Machine-learning estimates, not calculations

Within surrogate r2SCAN+rVV10, Fm-3m Al(100) on Pnma Sr3SiO(010) (remark: this method failed a lab check: work of separation) is found to have a work of separation W_sep of 1.24 J/m^2.
LiPb(01-12) on lutetium titanate (110) was studied in surrogate r2SCAN+rVV10 (remark: this method failed a lab check: work of separation), where its work of separation W_sep equals 0.94 J/m^2.
Fm-3m Co(100) on P63/mmc Sr(10-11) was studied in surrogate r2SCAN+rVV10, where its work of separation W_sep equals 2.09 J/m^2.
Within surrogate r2SCAN+rVV10, PtCoO2(01-12) on zinc gallate (110) (remark: this method failed a lab check: work of separation) is found to have a work of separation W_sep of 1.39 J/m^2.
Within surrogate r2SCAN+rVV10, niobium arsenide (001) on zirconium monotelluride (10-10) is found to have a work of separation W_sep of 2.27 J/m^2.
Within surrogate r2SCAN+rVV10, Co2MnSi(111) on Zr5Si3(0001) is found to have a work of separation W_sep of 4.1 J/m^2.
Within surrogate r2SCAN+rVV10, magnesium(0001) on molybdenum phosphide (10-11) is found to have a work of separation W_sep of 2.55 J/m^2.
V2GaC(10-10) on tetragonal barium titanate (100) was studied in surrogate r2SCAN+rVV10 (remark: this method failed a lab check: work of separation), where its work of separation W_sep equals 1.24 J/m^2.
Fm-3m NbN(100) on Pnma Nb2C(100) was studied in surrogate r2SCAN+rVV10, where its work of separation W_sep equals 3.03 J/m^2.
Cmcm CrB(021) on Fd-3m ZnGa2O4(111) was studied in surrogate r2SCAN+rVV10 (remark: this method failed a lab check: work of separation), where its work of separation W_sep equals 3.1 J/m^2.
palladium(110) on zinc fluoride (101) was studied in surrogate r2SCAN+rVV10 (remark: this method failed a lab check: work of separation), where its work of separation W_sep equals 0.92 J/m^2.
Fm-3m Al(100) on Fm-3m Rb2Se(111) was studied in surrogate r2SCAN+rVV10 (remark: this method failed a lab check: work of separation), where its work of separation W_sep equals 0.26 J/m^2.